{"formula": "OsTe2", "sg": "Pa-3", "xc": "ML-r²SCAN, quasi-harmonic to first order", "average linear CTE at 300 K (r2SCAN) [10⁻⁶/K]": 7}
{"formula": "orthorhombic ordered PbZr0.2Ti0.8O3", "sg": "Cmm2", "case": "Ru replacing Ti", "xc": "ML-HSE06", "remark": "further charges may be stable", "charge-state transition level (1+/0) referenced to the VBM [eV]": 1.0}
{"formula": "Al0.9375Ga0.0625Sb–In0.375Al0.5Ga0.125Sb heterointerface, coherently strained to (001)-oriented GaSb", "xc": "ML-HSE06 + SOC", "remark": "this method failed a lab check", "conduction-band offset (second layer minus the first layer) [eV]": -0.1}
{"formula": "Fe (110) bonded to Al2SiO5 (101)", "xc": "ML-r²SCAN+rVV10 with HSE06 band edges", "electron injection barrier [eV]": 2.7}
{"formula": "SrCu2As2", "sg": "I4/mmm", "xc": "ML-r²SCAN", "remark": "without LO-TO splitting", "top zone-centre optical mode [1/cm]": 204}
{"formula": "Hf3S", "sg": "Cmcm", "case": "(110) surface", "xc": "ML-r²SCAN+rVV10", "work function Φ [eV]": 3.8}
{"formula": "monoclinic GaTe2P2Se2", "sg": "P21/c", "case": "H at an interstitial site, in the growth that favours it most", "xc": "ML-r²SCAN+rVV10 with HSE06 band edges", "remark": "further charges may be stable", "formation energy (EF = Eg/2) [eV]": 1.3}
{"formula": "tetragonal CaCs2GeO4", "sg": "I-4", "xc": "ML-HSE06", "clamped-ion dielectric permittivity ε(∞)": 2.9}
{"formula": "LaSe (100) (Fm-3m)/As2Te3 (001) (C2/m)", "xc": "ML-r²SCAN+rVV10", "remark": "this method failed a lab check", "W_sep [J/m²]": 1.4}
{"formula": "rhombohedral intermetallic Ca6MgCu22", "sg": "R3m", "case": "(10-17) surface", "xc": "ML-r²SCAN", "surface formation energy [J/m²]": 1.1}
{"formula": "orthorhombic SmKGeS4", "sg": "P212121", "xc": "ML-r²SCAN+rVV10", "me* [m₀]": 1.4}
{"formula": "monoclinic RbAsV2O7", "sg": "C2", "xc": "ML-r²SCAN", "bulk modulus K [GPa]": 29}
{"formula": "trigonal strontium vanadium oxide (Sr2VO3)", "sg": "P-3m1", "case": "(10-12) surface", "xc": "ML-r²SCAN+U", "surface formation energy [J/m²]": 0.7}
{"formula": "Pna21 CdP2(100) on Pbam Bi2Al4O9(100)", "xc": "ML-r²SCAN+rVV10 with HSE06 band edges", "valence-band offset (film minus the substrate) [eV]": 1.8}
{"formula": "cubic intermetallic ThScCu4", "sg": "F-43m", "case": "(331) surface", "xc": "ML-r²SCAN", "H adsorption energy (r2SCAN) [eV]": -0.9}
{"formula": "Se67Te20Si9Ge4 glass", "xc": "ML-r²SCAN+rVV10", "remark": "a learned potential made the glass", "formation energy E_f [eV/atom]": -0.1}
{"formula": "orthorhombic Cu3PS4", "sg": "Pmn21", "case": "vanadium replacing Cu", "xc": "ML-r²SCAN with HSE06 band edges", "remark": "further charges may be stable", "charge-state transition level (1+/0) referenced to the VBM [eV]": 1.4}
{"formula": "R-3m RbHoSe2(0001) on R-3c AlF3(01-12)", "xc": "ML-r²SCAN+rVV10 with HSE06 band edges", "remark": "4f levels left out", "valence-band offset (film minus the substrate) [eV]": 7.0}
{"formula": "amorphous Zr94Li6 oxide", "xc": "ML-r²SCAN+rVV10", "remark": "a learned potential made the glass", "formation energy E_f [eV/atom]": -3.6}
{"formula": "ScCoB", "sg": "Pnma", "case": "B migration by the vacancy mechanism, path: the easiest", "xc": "ML-r²SCAN on a learned potential's paths", "diffusion energy barrier [eV]": 2.5}
{"formula": "tetragonal Mn5Si2B", "sg": "I4/mcm", "xc": "ML-r²SCAN", "plasma frequency [eV]": 2.9}
{"formula": "Rb2AlN2", "sg": "P-3m1", "case": "(10-10) surface", "xc": "ML-r²SCAN", "surface formation energy [J/m²]": 0.1}
{"formula": "orthorhombic scandium carbide (Sc3C2)", "sg": "Fddd", "case": "(001) surface", "xc": "ML-r²SCAN", "work function Φ [eV]": 2.8}
{"formula": "Ta2MnRh9", "sg": "P4/mmm", "xc": "ML-r²SCAN", "plasma frequency [eV]": 4.6}
{"formula": "ZrCdCoCuNi6", "sg": "P1", "xc": "ML-r²SCAN", "bulk modulus K [GPa]": 176}
{"formula": "trigonal rubidium gadolinium bismuth oxide (Rb3GdBi2O6)", "sg": "P-3m1", "case": "at 300 K", "xc": "ML-r²SCAN", "lattice contribution to thermal conductivity in the isotopically pure limit [W/(m K)]": 2.3}
{"formula": "rhodium in nickel at 750 K", "xc": "ML-r²SCAN", "intergranular segregation free energy [eV]": -0.2}
{"formula": "Y3Zn2InAgAu2", "sg": "C2/m", "xc": "ML-r²SCAN", "plasma frequency [eV]": 3.7}
{"formula": "orthorhombic calcium chromium oxide (Ca2CrO4)", "sg": "Pnma", "xc": "ML-HSE06", "clamped-ion dielectric permittivity ε(∞)": 3.3}
{"formula": "orthorhombic intermetallic Hf2ScFe3Ni12", "sg": "Pmma", "xc": "ML-r²SCAN", "predicted energy gap [eV]": 0.0}
{"formula": "tetragonal intermetallic LaPd5Al2", "sg": "I4/mmm", "xc": "ML-PBEsol", "bulk modulus K [GPa]": 140}
{"formula": "rhombohedral gallium iodide (GaI)", "sg": "R-3", "xc": "ML-r²SCAN", "predicted energy gap [eV]": 1.7}